GaRhHfTi (space group F-43m, no. 216) was studied in ML-DFT (r2SCAN), where its heat of formation equals -0.60 eV per atom.
Within an ML model of the study of a defect (r2SCAN, against HSE06's band edges), a H interstitial defect (H_i) in ordered Cd0.75Zn0.25Te (space group I-42m, no. 121) (remark: further charges may be stable) is found to have a defect formation energy (DFE) with EF at the center of the band gap, under defect-favoring growth conditions of 1.98 eV.
Within ML-HSE06+SOC, In0.25Al0.75As/In0.5Al0.25Ga0.25As on GaSb(110) (remark: this method failed a lab check) is found to have a conduction-band edge of In0.5Al0.25Ga0.25As above that of In0.25Al0.75As of -0.53 eV.
Within an ML model of an optimally tuned hybrid with spin-orbit coupling, BaB2O4 (space group Fm-3c) is found to have an estimated E_gap of 8.16 eV.
Within an ML model of a dielectric-dependent hybrid+SOC, KTaO3/Ag0.5K0.5NbO3 on SrTiO3(001) (remark: this method failed a lab check) is found to have a valence-band edge of KTaO3 above that of K0.5Ag0.5NbO3 of -0.72 eV.
The (104) face of Co3MnGe4 (space group P4/mmm, no. 123) was studied in ML-DFT (r2SCAN), where its E_surf equals 1.00 J/m².
Within ML-r2SCAN+rVV10, the (100) face of GaTi3 (space group Pm-3n, no. 223) is found to have an E_surf of 2.21 J/m².
Within ML-DFT (r2SCAN), Cu4Co3P4 (space group Immm, no. 71) is found to have an incompressibility of 172 GPa.